Approximate values: calculated results with some random noise added.

Our approximate r2SCAN estimate of the migration energy (Em) parallel to [1 0 0] for copper diffusing interstitially in monoclinic ZrHfO4 (Pc, no. 7, ordered ferroelectric, q=+1) is about 1.11 eV.
Applied to the SrSiO3(10-1)/Tl2PtCl6(100) interface, approximate r2SCAN+rVV10 with HSE06 band edges gives the CBO (SrSiO3 relative to Tl2PtCl6) as 3.8 eV.
With exchange and correlation described by approximate r2SCAN, the energy of the lowest-lying structure found with net charge -2 and pair distance 4.54 Å, referenced to the closest pair for the Cd_Ga–C_N complex in GaN is about -0.6 eV.
The approximate HSE06 result for the migration barrier in all three dimensions of calcium diffusing interstitially in ZnTe (q=+2) is 1.5 eV.
Property: interface separation energy; system: a Ho(0001)/TaB2(0001) stack; approximate r2SCAN+rVV10 value: about 4.8 J m-2.
For the V2O5(001)/CaSO4(100) interface, we find the approximate r2SCAN+rVV10 with HSE06 band edges VBO (V2O5 relative to CaSO4) to be -1.0 eV.
Applied to oxygen diffusing interstitially in CdTe (q=-2) (remark: The lowest form's or the saddle's largest moves, in the smaller cell and then in HSE06, add up to over 0.8 Å, so HSE06's value is less sure), approximate r2SCAN gives the migration barrier in all three dimensions as about 0.90 eV.
The approximate HSE06 prediction for the association energy (neutral defects, positive if bound) of interstitial H next to interstitial N in wurtzite GaN (P63mc) is about 3.5 eV.
With exchange and correlation described by approximate r2SCAN, the association energy (Te_As⁺ + V_Al²⁻ → (Te_As-V_Al)⁻, positive if bound) for the V_Al–Te_As complex in AlAs (remark: v_Al can rearrange into a lower defect) is 1.6 eV.
Note on a bilayer with LaOI on top of HfNCl (remark: this method failed a lab check: barrier for holes): VBO (HfNCl relative to LaOI) with approximate r2SCAN+rVV10 with HSE06 band edges is about -0.69 eV.
The VBO (4H-SiC relative to Si0.7Hf0.3O2) obtained with approximate r2SCAN with hybrid band edges for the amorphous Si0.7Hf0.3O2/4H-SiC heterojunction (remark: a learned potential made the glass) is about 2.97 eV.
The association energy (As_Si⁻ + Sn_Si⁰ → (As_Si-Sn_Si)⁻, positive if bound) for the Sn_Si–As_Si complex in α-quartz SiO2 (P3221, no. 154) (remark: the host may rearrange around As_Si–Sn_Si(-1)), according to approximate HSE06, is 1.09 eV.
For AlSb/In0.1875Ga0.8125Sb (substrate: GaSb(001)), the CBO (In0.1875Ga0.8125Sb relative to AlSb) expected from approximate HSE06 + SOC is about -0.9 eV.
For the association energy (neutral defects, positive if bound) for the N_i–C_i complex in Si, the approximate HSE06 value is 3.4 eV.
The segregation energy with respect to a bulk site obtained with approximate HSE06 + SOC for the P impurity occupying Si site 2 in the amorphous Ti0.50Si0.50 contact film on Si (sample 8, neighbouring atoms: 2 Ti and 4 Si) is about -0.5 eV.
The approximate HSE06 number for the highest saddle-point energy for solute jumps of migration of the La_In–V_In pair in cubic In2O3 (Ia-3, no. 206, bixbyite, q=-3) is about 2.33 eV.
